Machine-learning estimates, not calculations

* bulk hexagonal BN, substitutional Nb on the B sublattice paired with a Zn atom occupying a B site: ML-estimated HSE06 binding energy for Nb_B(0) + Zn_B(-1) → Nb_B–Zn_B(-1) 0.55 eV
* wurtzite ZnO, complex of the Ag_Zn substitutional defect and a single Ni interstitial at nearest-neighbour separation: ML-HSE06 binding energy for Ag_Zn(0) + Ni_i(+1) → Ag_Zn–Ni_i(+1) 1.31 eV
* romarchite (SnO), nearest-neighbour configuration of the Na_Sn substitutional defect and one La atom in place of a host Sn atom: ML-estimated HSE06 energy gain upon La_Sn(+1) + Na_Sn(-1) → La_Sn–Na_Sn(0) 0.33 eV
* 4H-SiC, P_C-Ni_i complex: estimated HSE06 energy released by the reaction P_C(+1) + Ni_i(-1) → P_C–Ni_i(0) 0.7 eV
* Si3N4 (P63/m), Te migration by the vacancy mechanism, β-phase, on N's site, paired with a vacancy of N, charge +2: ML-estimated r2SCAN rate-limiting migration barrier 5.08 eV
* Si (Fd-3m), Si-site Mn with an adjacent Si vacancy [-1], diamond-cubic: ML-estimated r2SCAN migration enthalpy 1.39 eV
* monoclinic ZrO2, complex of a Ge atom occupying a Zr site and Li on the Zr site: ML-HSE06 equilibrium binding energy at the conduction band's bottom -0.63 eV
* bulk 2H-WS2, nearest-neighbour configuration of Ca occupying one W site and Hf at a site normally held by W: surrogate HSE06 binding energy (positive if they attract) (Fermi level at the conduction band's bottom) -1.59 eV